# Values estimated by a neural network

ML-r²SCAN run on ZnInPTe in Pmn21 finished: electronic permittivity by r2SCAN = 8.9
ML-HSE06 run on Ac2Si3O9 in P63/m finished: electronic permittivity = 2.84
ML-r²SCAN and r²SCAN+rVV10 run on Mg2P2Se6 in R-3 finished: electronic permittivity = 6.02
ML-HSE06 run on BGaF6 in Fm-3m finished: electronic permittivity = 1.88
ML-HSE06 run on C7H10N2O2 in P-1 finished: electronic permittivity = 2.67
ML-r²SCAN and r²SCAN+rVV10 run on CeS2 in P-3m1 finished: electronic permittivity = 8.5
ML-HSE06, on the structure from r²SCAN+rVV10 run on CsKSb4S7 in P-1 finished: electronic permittivity in HSE06 = 6.21
ML-HSE06 run on NdAl3(BO3)4 in R32 finished: electronic permittivity = 3.05
ML-HSE06 run on Ca4RhO6 in R-3c finished: electronic permittivity = 4.68
ML-r²SCAN run on Mg2ScTaO6 in P-4m2 finished: electronic permittivity = 4.02
ML-HSE06 run on Mg2SnSiP4 in I-4 finished: electronic permittivity = 7.69
ML-r²SCAN+U and HSE06 run on SrTiF5 in C2/c finished: electronic permittivity = 2.05
ML-r²SCAN+U and PBEsol+U run on Sc2O(AsO4) in C2/c finished: electronic permittivity = 4.12
ML-r²SCAN run on BaTiSi3Se9 in P-6c2 finished: electronic permittivity = 7.16
ML-r²SCAN run on CaCo2Tc2O8 in Imm2 finished: electronic permittivity by r2SCAN = 7.14
ML-r²SCAN+U and HSE06 run on NiFeF4 in Cmmm finished: electronic permittivity = 2.38